Approximate values from a learned model for materials that may not exist (not first-principles results):

ML-r2SCAN with HSE06 band edges predicts that N on O's site in Ag2VO2(TaO4) (P-1) (remark: further charges may be stable) has a charge-state transition level (0/-) referenced to the VBM of 1.21 eV. ML-r2SCAN+rVV10 with HSE06 band edges gives P-3m1 PtSe2(0001) on F-43m SiGe(110), fit 2 (remark: this method failed a lab check) an E_c − E_F at the interface of 0.61 eV. ML-r2SCAN gives the dilute limit of Mn doping in Ni an enthalpy of solution from the pure element of -0.43 eV. ML-HSE06 gives AgAlTiTe4 (Imma) an estimated band-gap energy of 0.00 eV. ML-r2SCAN predicts that amorphous Si45As45Al10 oxide (remark: a learned potential made the glass) has a static k value of 5.29. ML-r2SCAN gives CsKAgSeCl (P4/nmm) a r2SCAN electronic dielectric constant of 4.01. ML-r2SCAN and r2SCAN+rVV10 gives Al3SbTe2 (P3m1) a static ε_r of 9.8. ML-r2SCAN gives BaThO3 (R-3c) an estimated band-gap energy of 4.31 eV. ML-r2SCAN gives a (001) slab of Ta3Pt4 (P4/nmm) a γ_surf of 2.01 J/m². ML-r2SCAN+rVV10 gives amorphous W0.6Ge0.4O1.04N1.04 (remark: a learned potential made the glass) an energy of formation of -1.26 eV per atom. ML-r2SCAN+rVV10 gives CuTi2SbO6 (Cmmm) an elastic shear modulus of 57 GPa. ML-r2SCANh predicts that TiB2Se5 (Amm2) has an estimated band-gap energy of 0.98 eV. ML-r2SCAN+rVV10 predicts that CsCu2AuSe2 (C2/m) has an effective mass (holes) of 0.58 m_0. ML-HSE06 predicts that ordered SrW0.5Mo0.5O4 (I-4) has a high-frequency dielectric constant ε_∞ of 3.32. ML-r2SCAN gives MoAlGe (P3_212) (remark: without LO-TO splitting) a highest phonon wavenumber at q = 0 (without LO–TO splitting) of 356 cm⁻¹. ML-r2SCAN predicts that Ra2Sr4Rh2N3 (Pm) has an electron-phonon resistivity at 300 K of 37.3 μΩ cm.